Surrogate-model predictions

Pnma Ca2GeO4(100) on R-3m B(11-20)
functional: estimated r2SCAN+rVV10
interfacial work of separation: 3.03 J/m2

fcc Cu(100)/chalcopyrite CaGeN<sub>2</sub>(100) interface
functional: estimated r2SCAN+rVV10
remark: this method failed a lab check: work of separation
interfacial work of separation: 2.23 J/m2